ML estimates for materials that may not exist:

Sr2DyNbO6 (P21/c), Sc on Dy's site | ML-r2SCAN with HSE06 band edges (remark: further charges may be stable; 4f levels left out) | (0/+1) level relative to the valence band maximum: 0.88 eV